Values estimated by a neural network for possibly hypothetical materials (not calculations)

At the ML-hybrid DFT (HSE06) level, protactinium tantalum silver oxide (PaTaAg$_6$O$_8$) (Fmm2) (remark: without LO-TO splitting) shows a top zone-centre optical mode of 788 cm⁻¹.
According to an ML model of a learned potential, amorphous Si60Ti35La5 oxynitride with 36% N has a specific mass of 3.38 g cm⁻³.
At the ML-r2SCAN+rVV10 with HSE06 band edges level, Imm2 SrSi6N8(010) on Pa-3 PtAs2(100) shows a ΔE$_v$ (SrSi$_6$N$_8$ relative to PtAs$_2$) of -1.44 eV.
At the ML-r2SCAN+rVV10 level, Rb$_2$P$_3$ (111) on top of Mg$_3$NF$_3$ (100) (remark: this method failed a lab check) shows a work of interfacial separation of 0.36 J/m^2.
According to ML-DFT (r2SCAN), magnesium gallium tin fluoride (MgGa$_4$Sn$_5$F$_{24}$) (I4cm) has an ion-clamped dielectric constant (r²SCAN) of 2.63.
At the ML-DFT (r2SCAN) level, intermetallic La$_{31}$Ti (I4/mmm) shows a B$_0$ of 23.0 GPa.
At the ML-hybrid DFT (HSE06) level, CsOsH2Br8 (P-1) shows an estimated bandgap of 1.62 eV.
At the ML-r2SCAN+rVV10 level, C$_5$H$_9$ClN$_6$O$_2$ (P2$_1$) shows an effective mass of a hole (m*$_h$) of 8.5 m0.
At the ML-r2SCAN+rVV10 with HSE06 band edges level, an ytterbium-on-silver antisite in silver ytterbium selenide (AgYbSe$_2$) (C2/m) (remark: further charges may be stable) shows a transition level ε(+1/0) measured from the VBM of 1.02 eV.
According to ML-DFT (r2SCAN), a dilute S impurity in Ag (P6$_3$/mmc) has a solution enthalpy referenced to the pure solute element of 0.35 eV.
At the ML-DFT (r2SCAN) level, the (110) surface of CaTiPd6 (P4/mmm) shows a surface energy per unit area of 1.50 J/m^2.
According to ML-DFT (r2SCAN), a dilute Ti impurity in Hg (I4$_1$/amd) has a solution enthalpy referenced to the pure solute element of 0.36 eV.